Estimated by a model fitted to DFT

[surrogate r2SCAN+rVV10] hexagonal BaAg5(10-10)/tetragonal CuBSe2(110) interface (remark: this method failed a lab check: work of separation): W_sep = 0.97 J/m2
[surrogate r2SCAN+rVV10] C2/m CoGe(001) on C2/m Al2O3(100) (remark: this method failed a lab check: work of separation): W_sep = 1.03 J/m2